ML estimates for real and hypothetical materials (not simulated directly).

[ML-r2SCAN+rVV10 with HSE06 band edges] Ag2FeGaTe4 [I-4], tellurium vacancy (VTe) (remark: further charges may be stable): acceptor ionization energy (0/-) = 0.71 eV
[ML-r2SCAN with HSE06 band edges] copper scandium oxide [R-3m], zinc atom occupying a scandium lattice site (ZnSc) (remark: further charges may be stable): acceptor ionization energy (0/-) = 0.46 eV
[ML-r2SCAN+rVV10 with HSE06 band edges] tin disulfide [P-3m1], aluminum atom occupying a tin lattice site (AlSn) (remark: further charges may be stable): acceptor ionization energy (0/-) = 0.68 eV
[ML-r2SCAN with HSE06 band edges] Y3ScO6 [R-3], cobalt atom occupying a scandium lattice site (CoSc) (remark: further charges may be stable): acceptor ionization energy (0/-) = 2.88 eV
[ML-r2SCAN+rVV10 with HSE06 band edges] Sr4SbAsO [I4mm], Li on Sr's site (remark: further charges may be stable): acceptor ionization energy (0/-) = 0.06 eV
[ML-DD-RSH-CAM] MgAl2O4 [Cmcm], Ir on Mg's site (remark: further charges may be stable): acceptor ionization energy (0/-) = 7.47 eV
[ML-r2SCAN+rVV10 with HSE06 band edges] WSe2 [P63/mmc], F on Se's site (remark: further charges may be stable): acceptor ionization energy (0/-) = 1.41 eV
[ML-r2SCAN+rVV10 with HSE06 band edges] Sr2CaGa2As4 [C2/m], carbon atom occupying an arsenic lattice site (CAs) (remark: further charges may be stable): acceptor ionization energy (0/-) = 0.00 eV
[ML-DFT-HSE06] holmium arsenate [I41/amd], carbon atom occupying an arsenic lattice site (CAs) (remark: further charges may be stable; 4f levels left out): acceptor ionization energy (0/-) = 1.70 eV
[ML-r2SCAN+rVV10 with HSE06 band edges] BaGa2I8 [C2/m], Ba vacancy (remark: further charges may be stable): acceptor ionization energy (0/-) = 0.96 eV
[ML-r2SCAN+rVV10 with HSE06 band edges] Rb3TaTeSe3 [R3m], Te vacancy (remark: further charges may be stable): acceptor ionization energy (0/-) = 2.80 eV
[ML-r2SCAN with HSE06 band edges] Sr3Al2CdWO10 [P1], oxygen self-interstitial (O_i) (remark: further charges may be stable): acceptor ionization energy (0/-) = 2.24 eV